Rough figures, taken from calculations and perturbed at random

Si (elemental silicon), N–Te defect pair (N_Si–Te_Si); approximate HSE06; E_b ((N_Si–Te_Si)[1+] from N_Si[0] + Te_Si[1+], energy released on pairing) 2.27 eV
wurtzite GaN (P63mc), Sn on Ga's site next to a vacancy of N; approximate HSE06; E_b (n-type limit, E_F = E_c, energy released on pairing) 1.49 eV
HfZrO₄ (hafnium zirconate) (Pc, No. 7), Ta–O defect pair (Ta_Hf–Oᵢ), an ordered alloy; approximate HSE06 (remark: the host may rearrange around Ta_Hf–O_i(-4); some electrons of Ta_Hf–O_i(-4) may be the host's own); E_b ((Ta_Hf–Oᵢ)[4−] from Ta_Hf[2−] + Oᵢ[2−], energy released on pairing) -0.26 eV
wurtzite AlN (P63mc), Si on Al's site next to Y on Al's site; approximate HSE06; E_b (p-type limit, E_F = E_v, energy released on pairing) -0.01 eV
hexagonal lanthanum sesquioxide (P3̄m1, No. 164), Al–F defect pair (Al_La–F_O); approximate HSE06 (remark: a level of Al_La–F_O(-1) may be missing; a level of F_O(0) may be missing); E_b ((Al_La–F_O)[1−] from Al_La[1−] + F_O[0], energy released on pairing) 0.37 eV
AlAs (aluminium arsenide), Au interstitial migration, -1 charge state; approximate HSE06; energy barrier for three-dimensional migration 1.24 eV
wurtzite ZnO (P63mc), N on O's site next to N on O's site; approximate HSE06; (1−/2+) level's depth below the conduction band minimum 1.16 eV
Y2O3 (Ia-3), H migration by the interstitial mechanism, bixbyite, charge -1; approximate r²SCAN (remark: The lowest form's or the saddle's largest moves, in the smaller cell and then in HSE06, add up to over 0.8 Å, so HSE06's value is less sure); energy barrier for three-dimensional migration 1.24 eV